formula & functional & remark & static relative permittivity \\
\hline
amorphous Hf47Al27Ti26 oxide & ML-DFT (r2SCAN) & a learned potential made the glass & 18.3 \\
non-crystalline Al$_{24.6}$Ta$_{7.6}$Hf$_{4}$O$_{63.8}$ & ML-DFT (r2SCAN) & a learned potential made the glass & 11.8 \\
non-crystalline Ti$_{19}$Ta$_{10.4}$Si$_{2.2}$O$_{68.4}$ & ML-DFT (r2SCAN) & a learned potential made the glass & 22.4 \\
non-crystalline Ba$_{33.9}$Si$_{10.7}$O$_{55.4}$ & ML-DFT (r2SCAN) & a learned potential made the glass & 15.3 \\
amorphous Al88B12 oxynitride with 10% N & ML-DFT (r2SCAN) & a learned potential made the glass & 8.1 \\
non-crystalline Si$_{21.7}$Ti$_{11.7}$O$_{66.7}$ & ML-DFT (r2SCAN) & a learned potential made the glass & 6.78 \\
non-crystalline Al–Si–O–N (22 at.% Al, 17.3 at.% Si, 47.4 at.% O and 13.4 at.% N) & ML-DFT (r2SCAN) & a learned potential made the glass & 7.38 \\
amorphous Sb52Ge16La32 & ML-DFT (r2SCAN) & a learned potential made the glass & 26.3 \\